# Approximate values from a learned model (not simulated directly)

We ran ML-r²SCAN on Sc5Ga2As [Amm2] and found that its width of the hyperbolic region is 0.00 eV.

We ran ML-r²SCAN on Y3In3Cu3NiRh3 [P-1] and found that its width of the hyperbolic region is 0.00 eV.

When Ti4SnSbN2 [P-6m2] is calculated with ML-r²SCAN, the width of the hyperbolic region is 0.00 eV.

When FeCo2NiC [P4/mmm] is calculated with ML-r²SCAN, the width of the hyperbolic region is 0.00 eV.

When Y4OsAg [P-1] is calculated with ML-r²SCAN, the width of the hyperbolic region is 0.00 eV.

When Hf5TaRh4 [P4/mmm] is calculated with ML-r²SCAN, the width of the hyperbolic region is 0.00 eV.

We ran ML-r²SCAN on Ca3RhCu [Fmmm] and found that its width of the hyperbolic region is 0.00 eV.

We ran ML-r²SCAN on SrLaMg2In4 [Amm2] and found that its width of the hyperbolic region is 0.00 eV.

When Ca7HfCo8Ge16 [P4/mnc] is calculated with ML-r²SCAN, the width of the hyperbolic region is 0.00 eV.

When TaNbIr [Cmm2] is calculated with ML-r²SCAN, the width of the hyperbolic region is 0.00 eV.

We ran ML-r²SCAN on SiP3 [R-3m] and found that its width of the hyperbolic region is 0.00 eV.

We ran ML-r²SCAN on Mg3Pb2Se2 [R-3m] and found that its width of the hyperbolic region is 0.52 eV.

When Sr2Ir3PtGa4 [P-4m2] is calculated with ML-r²SCAN, the width of the hyperbolic region is 0.00 eV.

We ran ML-r²SCAN on V5NiRh2 [P-4m2] and found that its width of the hyperbolic region is 0.00 eV.

We ran ML-r²SCAN on Zr2Sc [P4/mmm] and found that its width of the hyperbolic region is 0.00 eV.

We ran ML-r²SCAN on Co4Rh [I4/m] and found that its width of the hyperbolic region is 0.00 eV.

When La6YIn5 [Cmmm] is calculated with ML-r²SCAN, the width of the hyperbolic region is 0.00 eV.

We ran ML-r²SCAN+rVV10 on Nb2NiSe6 [C2/m] and found that its width of the hyperbolic region is 0.20 eV.

When Sc6RhSn [P4/mmm] is calculated with ML-r²SCAN, the width of the hyperbolic region is 0.00 eV.

When AlRh2Zn [P4/mmm] is calculated with ML-r²SCAN, the width of the hyperbolic region is 0.00 eV.

When SrThMgCuIr2 [P4/nmm] is calculated with ML-r²SCAN, the width of the hyperbolic region is 0.00 eV.

We ran ML-r²SCAN on Ti2Cr4Ni9Pt3 [C2] and found that its width of the hyperbolic region is 0.00 eV.

We ran ML-r²SCAN on Zr3Cu3As2 [Pbcn] and found that its width of the hyperbolic region is 0.00 eV.

When ordered Zr0.2Ti0.8Se2 [P-3m1] is calculated with ML-r²SCAN+rVV10, the width of the hyperbolic region is 0.00 eV.

When Zn4In2Ga5 [C2/m] is calculated with ML-r²SCAN, the width of the hyperbolic region is 0.00 eV.

When WCoZn2 [P4mm] is calculated with ML-r²SCAN, the width of the hyperbolic region is 0.00 eV.

We ran ML-r²SCAN on MgAg4Au2 [P1] and found that its width of the hyperbolic region is 0.00 eV.

When Ca2Au3Ga4 [Fmmm] is calculated with ML-r²SCAN, the width of the hyperbolic region is 0.00 eV.

When Sr3Pd2Zn2P4 [P-3m1] is calculated with ML-r²SCAN, the width of the hyperbolic region is 0.60 eV.

When La4Y2NiAg3Pd2 [Cmc21] is calculated with ML-r²SCAN, the width of the hyperbolic region is 0.00 eV.

When Y3RhIr2Ag2In [Amm2] is calculated with ML-r²SCAN, the width of the hyperbolic region is 0.00 eV.

We ran ML-r²SCAN on YBiPd2Ga4 [R-3m] and found that its width of the hyperbolic region is 0.00 eV.